Estimated by a model fitted to DFT

{"compound": "Ti3Ge(110) grown on Mo2C(010)", "method": "surrogate r2SCAN+rVV10", "ideal work of separation [J m-2]": 5.29}
{"compound": "P63/mmc Tm(0001) on P63/mmc WS2(0001)", "method": "surrogate r2SCAN+rVV10", "remark": "this method failed a lab check: work of separation", "ideal work of separation [J m-2]": 1.72}
{"compound": "MgAl2C2(0001) grown on MgAl2O4(111)", "method": "surrogate r2SCAN+rVV10", "ideal work of separation [J m-2]": 2.02}
{"compound": "Pm-3m SrTl(110) on Fddd SrN6(001)", "method": "surrogate r2SCAN+rVV10", "remark": "this method failed a lab check: work of separation", "ideal work of separation [J m-2]": 0.78}
{"compound": "TbHg(100) grown on TiH2(101)", "method": "surrogate r2SCAN+rVV10", "ideal work of separation [J m-2]": 2.3}
{"compound": "Cr2AlC(0001) grown on PaAs(100)", "method": "surrogate r2SCAN+rVV10", "ideal work of separation [J m-2]": 3.63}
{"compound": "P63/mcm Hf5Si3(0001) on R-3 CrGeTe3(0001)", "method": "surrogate r2SCAN+rVV10", "remark": "this method failed a lab check: work of separation", "ideal work of separation [J m-2]": 1.69}
{"compound": "Pm-3m SmRh(111) on P63/mmc Li3P(10-10)", "method": "surrogate r2SCAN+rVV10", "remark": "this method failed a lab check: work of separation", "ideal work of separation [J m-2]": 1.65}
{"compound": "VNi3(112) grown on CoSi2(111)", "method": "surrogate r2SCAN+rVV10", "ideal work of separation [J m-2]": 4.19}
{"compound": "Hf(0001) deposited on Sc-terminated ScB2(11−21)", "method": "surrogate r2SCAN+rVV10", "remark": "this method has passed no lab check, and failed one on pairs that react", "ideal work of separation [J m-2]": 2.68}
{"compound": "I4/mcm Co2B(101) on Fm-3m CaF2(110)", "method": "surrogate r2SCAN+rVV10", "remark": "this method failed a lab check: work of separation", "ideal work of separation [J m-2]": 1.06}
{"compound": "Nb5Si3(101) grown on Ag(111)", "method": "surrogate r2SCAN+rVV10", "ideal work of separation [J m-2]": 2.52}
{"compound": "Ag(111) grown on CuGaSe2(110)", "method": "surrogate r2SCAN+rVV10", "remark": "this method failed a lab check: work of separation", "ideal work of separation [J m-2]": 0.96}
{"compound": "I-42d ZnGeP2(110) on C2/m AlNbO4(110)", "method": "surrogate r2SCAN+rVV10", "ideal work of separation [J m-2]": 0.69}
{"compound": "Re(0001) grown on KAgO(101)", "method": "surrogate r2SCAN+rVV10", "remark": "this method failed a lab check: work of separation", "ideal work of separation [J m-2]": 1.55}
{"compound": "Pm-3n Nb3Sn(100) on Pna21 ZnGeN2(010)", "method": "surrogate r2SCAN+rVV10", "remark": "this method failed a lab check: work of separation", "ideal work of separation [J m-2]": 3.09}